Provenance: each value below was estimated by a machine-learned model emulating the named method, and none was calculated or measured. Some random noise has been added.

For the Ag_i defect where HfSn meets Ge (100) (remark: an idealized interface), we find the ML-DFT (r2SCAN) minimum segregation energy (interface minus semiconductor interior, at the most favourable site) to be -1.9 eV.
The entry for chlorine at an interstitial site at the interface of Ge (111) with an overlayer of Al (remark: an idealized interface) records the ML-DFT (r2SCAN) minimum segregation energy (interface minus semiconductor interior, at the most favourable site) as -2.6 eV.
The ML-DFT (r2SCAN) prediction for the segregation energy (negative when the best interface site is more stable than a site inside the semiconductor) of the Pd/SiGe (100) heterointerface hosting a single sulfur atom replacing Si (remark: an idealized interface) is -2.0 eV.
ML-DFT (r2SCAN) segregation energy (dopant energy at the best interface site minus that inside the semiconductor) for the nitrogen interstitial at the interface of LaSe on SiGe (100) (remark: an idealized interface): about -2.1 eV.
What does ML-DFT (r2SCAN) give for the dopant segregation energy of a single tellurium atom replacing Si where TiCu₂Al meets Si (111) (remark: an idealized interface)? -1.9 eV.
Result for interstitial oxygen where a-Ti₀.₆Zn₀.₄O₁.₆ meets SiGe (100) (remark: an idealized interface; a learned potential made the glass), ML-DFT (r2SCAN) level, interface segregation energy: 0.21 eV.
The interface segregation energy obtained with ML-DFT (r2SCAN) for the sodium interstitial in the interfacial region of Gd/Si (100) (remark: an idealized interface) is about -2.7 eV.
With ML-DFT (r2SCAN), the interface segregation energy (referenced to the dopant inside the semiconductor, negative if the best interface site attracts it) for an interstitial lithium atom at the plane of contact between CaSi and Ge (100) (remark: an idealized interface) is -0.7 eV.
